Rough figures, taken from calculations and perturbed at random

formula	symmetry	system	method	remark	result
wurtzite zinc(II) oxide	-	Li at the Zn position paired with S at the O position (Li_Zn–S_O)	approximate HSE06	Li_Zn probably holds its hole too weakly here	pair binding energy (energy cost of separating the pair) for n-type limit, EF = Ec 0.09 eV
iridium	Fm-3m, cubic	vacancy-assisted diffusion of substitutional Pt on Ir sites, fcc	approximate r2SCAN	-	barrier to long-range migration in three dimensions 2.77 eV
IGZO	P2/m, monoclinic	Al at the Ga position paired with an In vacancy (Al_Ga–V_In), ordered arrangement of the alloy atoms	approximate HSE06	the host may rearrange around Al_Ga–v_In(0); Al_Ga–v_In(-2) can rearrange into a lower defect; Al_Ga–v_In can rearrange into a lower defect	transition level ε(0/2-) measured from the VBM 1.46 eV
alpha-Al2O3	R-3c	C on O's site next to Zn on Al's site	approximate HSE06	-	pair binding energy (energy cost of separating the pair) for (C_O-Zn_Al)⁻ formed from C_O⁰ + Zn_Al⁻ 0.27 eV
rutile stannic oxide	P4₂/mnm, tetragonal	Sb at the Sn position paired with Zn at the Sn position (Sb_Sn–Zn_Sn)	approximate HSE06	-	transition level ε(0/-) measured from the VBM 1.15 eV
lithium tantalate	R3c, rhombohedral	Naᵢ migration, rhombohedral, +1 charge state	approximate HSE06	-	barrier to long-range migration in three dimensions 2.36 eV
germanium-I	-	H in an interstitial position paired with O in an interstitial position (Hᵢ–Oᵢ)	approximate HSE06	-	pair binding energy (energy cost of separating the pair) for EF = Ev + Eg/2 1.03 eV
hafnium dioxide	Pca2₁, orthorhombic	C at the O position (C_O)	approximate HSE06	-	transition level ε(3+/2+) measured from the VBM 3.43 eV
h-boron nitride	P6₃/mmc, hexagonal	B antisite on the N site paired with a N vacancy (B_N–V_N)	approximate HSE06	B_N–v_N(-2) has rearranged away from the named sites; B_N–v_N(-3) has rearranged away from the named sites; B_N–v_N(-3) may not be converged; at or just beyond a band edge in HSE06	transition level ε(2-/3-) measured from the VBM 5.58 eV
TiO2	I41/amd	Ag migration by the interstitial mechanism, anatase, charge +1	approximate HSE06	-	barrier to long-range migration in three dimensions 0.7 eV
baddeleyite (zirconium oxide)	-	C at the O position paired with Ti at the Zr position (C_O–Ti_Zr)	approximate HSE06	the host may rearrange around C_O(+4)	pair binding energy (energy cost of separating the pair) for (C_O-Ti_Zr)⁴⁺ formed from C_O⁴⁺ + Ti_Zr⁰ 0.9 eV
β-silicon nitride	-	C at the Si position paired with Hf at the Si position (C_Si–Hf_Si)	approximate HSE06	-	transition level ε(+/0) measured down from the CBM 4.79 eV